Machine-learning estimates, not calculations

{"compound": "Fm-3m Co2FeGa(100) on Pm-3m SrTiO3(100)", "method": "surrogate r2SCAN+rVV10", "remark": "this method failed a lab check: work of separation", "work of separation W_sep [J/m2]": 2.64}
{"compound": "P63/mmc Cr2AlC(0001) on P63/mmc Co(10-11)", "method": "surrogate r2SCAN+rVV10", "work of separation W_sep [J/m2]": 5.59}
{"compound": "rhombohedral LiCoO₂(0001) on top of α-SnWO₄(010)", "method": "surrogate r2SCAN+rVV10", "work of separation W_sep [J/m2]": 1.12}
{"compound": "orthorhombic CaAg(010) on top of cubic Ir(111)", "method": "surrogate r2SCAN+rVV10", "work of separation W_sep [J/m2]": 2.94}
{"compound": "P4/mbm YB4(001) on Fd-3m LuRh2(100)", "method": "surrogate r2SCAN+rVV10", "work of separation W_sep [J/m2]": 4.57}
{"compound": "tetragonal SrMoO₄(001) on top of rhombohedral NaYS₂(10-14)", "method": "surrogate r2SCAN+rVV10", "work of separation W_sep [J/m2]": 0.93}
{"compound": "C15 YRh₂(111) on top of cubic Ge(111)", "method": "surrogate r2SCAN+rVV10", "remark": "this method failed a lab check: work of separation", "work of separation W_sep [J/m2]": 2.8}
{"compound": "fcc Au(100) on top of half-Heusler TmNiSb(110)", "method": "surrogate r2SCAN+rVV10", "remark": "this method failed a lab check: work of separation", "work of separation W_sep [J/m2]": 2.28}